These calculated values have been blurred a little, so none is exact.

System: a pair made of a Sr atom occupying a Zr lattice site and a Ti atom occupying a Zr lattice site in monoclinic zirconia; functional: approximate hybrid DFT (HSE06); binding energy Eb (Sr_{Zr}^{2-} + Ti_{Zr}^{-} ⇌ (Sr_{Zr}-Ti_{Zr})^{3-}, positive means attraction): about 0.25 eV.
The approximate hybrid DFT (HSE06) prediction for the impurity energy in bulk Si0.75Ge0.25 relative to bulk silicon of Mg in place of Ge or Si at the interface of Si0.75Ge0.25 on Si(001) (1.69×10¹⁴ per cm²) (remark: the alloy is an ordered stand-in) is -0.25 eV.
The (3+/+) CTL below the CBM for a pair made of a Ti atom occupying an In lattice site and an O vacancy defect in bixbyite indium oxide, according to approximate hybrid DFT (HSE06), is 0.1 eV.
System: Sb for Si in plane 2 (site 1, with 2 Ge and 2 Si as neighbours) at a contact of amorphous Ti0.50(Si,Ge)0.50 on Si0.5Ge0.5, wide sample 5; functional: approximate r²SCAN (VASP, relaxed); change in electron barrier height (ΔΦB,n): about -0.2 eV.
Note that the approximate r²SCAN with HSE06 band edges barrier height ΦBp for TiGe2/AlGaSb2(110) (remark: this method failed a lab check: a barrier's change between two contacts on one III–V crystal; this method failed a lab check: a barrier's change between two nitrides or other such compounds on Si or Ge) is about 0.25 eV.
Here the GB segregation energy at the energetically preferred site for Re in hcp Co at 500 K is given by approximate DFT (r2SCAN) as about -0.2 eV.
Entry for C on O's site next to Ge on Zr's site in monoclinic ZrO2 (P21/c): approximate DFT (r2SCAN) minimum energy found with respect to the nearest pair for charge -2 and defect–defect distance 4.94 Å = 1.44 eV.
Based on approximate hybrid DFT (HSE06), the energy barrier for migration within the (0 0 1) plane for migration of the Mo interstitial in 4H-silicon carbide (charge state 0) (remark: The lowest form's or the saddle's largest moves, in the smaller cell and then in HSE06, add up to over 0.8 Å, so HSE06's value is less sure; If the spin changes on the way, to 2 unpaired electrons, the barrier in r2SCAN could be as low as 3.34 eV) is estimated at about 3.43 eV.
According to approximate r²SCAN+rVV10 with HSE06 band edges, the valence band discontinuity ΔEv (positive if higher in the film) for Pbam PbZrO3(100)/F-43m BN(110) equals 1.87 eV.
[approximate r²SCAN+rVV10 with HSE06 band edges] The barrier height ΦBp for a P-3m1 Ta2C(01-11)/P4_2/mbc PdSe(110) Schottky contact (remark: this method failed a lab check: a barrier's change between two metals on one substrate) is about 0.4 eV.
The approximate DFT (r2SCAN) 3D migration barrier for migration of the N_{C}–v_{C} pair in 3C-silicon carbide (charge state +2, unpaired electrons: 1) is about 4.6 eV.
At the approximate DFT (r2SCAN) level, the E(solute at interface) − E(solute in bulk InP) for N in place of As or P at the interface of In0.5Al0.5As on InP(001) (1.43×10¹⁴ per cm²) is -0.27 eV.
